AlIr on amorphous ZrO2 | ML-r2SCAN meta-GGA (remark: a learned potential made the glass; this method failed a lab check) | WF_eff: 4.07 eV
Cs2Ca5AsS2Cl5 [C2/c], Pr on Ca's site | ML-DD-RSH-CAM (remark: further charges may be stable; 4f levels left out) | transition level ε(-/0) measured from the VBM: 3.48 eV
In$_{0.625}$Ga$_{0.375}$As$_{0.8125}$P$_{0.1875}$/In$_{0.3125}$Al$_{0.6875}$As$_{0.9375}$Sb$_{0.0625}$ heterojunction, (001) orientation, at the in-plane lattice constant of InP | ML-HSE06+SOC (remark: this method failed a lab check) | barrier height for holes going from In$_{0.625}$Ga$_{0.375}$As$_{0.8125}$P$_{0.1875}$ to In$_{0.3125}$Al$_{0.6875}$As$_{0.9375}$Sb$_{0.0625}$: 0.15 eV
cubic ordered SbAl$_{0.5}$Ga$_{0.5}$ (110) surface [Fm$\bar{3}$m] | ML-RPBE | *CO adsorption energy ΔE from RPBE: -0.36 eV